Estimates for ideal, clean interfaces

1. Pd2B(010)/K2O(110) junction: ML-estimated r2SCAN+rVV10 (remark: this method failed a lab check: work of separation) work of separation 1.62 J/m²
2. Fm-3m TiC(100) on P63/mmc Be(10-10): ML-estimated r2SCAN+rVV10 work of separation 2.65 J/m²
3. Co3O4(100)/SrWO4(001) junction: ML-estimated r2SCAN+rVV10 work of separation 1.57 J/m²
4. P42/mnm GeO2(110) on F-43m InAs(110): ML-estimated r2SCAN+rVV10 work of separation 0.92 J/m²
5. LaSe(100)/LaCuOS(102) junction: ML-estimated r2SCAN+rVV10 (remark: this method failed a lab check: work of separation) work of separation 0.83 J/m²
6. SrNiF6(11-20)/Mg2Si(111) junction: ML-estimated r2SCAN+rVV10 work of separation 4 J/m²
7. PtSn(10-11)/TaNi3(010) junction: ML-estimated r2SCAN+rVV10 work of separation 3.87 J/m²
8. Fm-3m Al(110) on Pnma SrHfO3(101): ML-estimated r2SCAN+rVV10 (remark: this method failed a lab check: work of separation) work of separation 1.63 J/m²
9. BaI2(101)/Te2O5(001) junction: ML-estimated r2SCAN+rVV10 work of separation 0.59 J/m²
10. ErAs(100)/HoHg(100) junction: ML-estimated r2SCAN+rVV10 work of separation 2 J/m²
11. FeSe2(001)/CaMg2Sb2(10-11) junction: ML-estimated r2SCAN+rVV10 work of separation 0.73 J/m²
12. TaC(100)/LuIr2(111) junction: ML-estimated r2SCAN+rVV10 work of separation 3.23 J/m²
13. ZrTe(10-11)/CsAgO(101) junction: ML-estimated r2SCAN+rVV10 (remark: this method failed a lab check: work of separation) work of separation 1.26 J/m²
14. TaN(10-10) (P-62m)/FeAs2(001) junction: ML-estimated r2SCAN+rVV10 (remark: this method failed a lab check: work of separation) work of separation 3.46 J/m²
15. Cmcm CrB(111) on R-3m GaGeTe(0001): ML-estimated r2SCAN+rVV10 (remark: this method failed a lab check: work of separation) work of separation 0.56 J/m²
16. Rb2PtCl6(100)/Ca3SnO(100) junction: ML-estimated r2SCAN+rVV10 work of separation 1.28 J/m²
17. P-6m2 NbN(10-10) on Pm-3m MgAg(111): ML-estimated r2SCAN+rVV10 work of separation 1.71 J/m²
18. Fm-3m InTe(110) on I-43d Sc4C3(110): ML-estimated r2SCAN+rVV10 (remark: this method failed a lab check: work of separation) work of separation 2.19 J/m²
19. LaZn(110)/t-ZrO2(100) junction: ML-estimated r2SCAN+rVV10 (remark: this method failed a lab check: work of separation) work of separation 2.47 J/m²
20. Ba2In2O5(100)/cubic CdS(100) junction: ML-estimated r2SCAN+rVV10 work of separation 2.29 J/m²
21. Cu(111)/BaTiSi3O9(0001) junction: ML-estimated r2SCAN+rVV10 (remark: this method failed a lab check: work of separation) work of separation 1.08 J/m²
22. I4/mcm CoSn2(110) on P63mc BeO(0001)A: ML-estimated r2SCAN+rVV10 (remark: this method failed a lab check: work of separation) work of separation 0.87 J/m²
23. Bi2O2Se(112)/BaO2(110) junction: ML-estimated r2SCAN+rVV10 work of separation 0.59 J/m²
24. V(100)/ZnGeP2(110) junction: ML-estimated r2SCAN+rVV10 (remark: this method failed a lab check: work of separation) work of separation 3.71 J/m²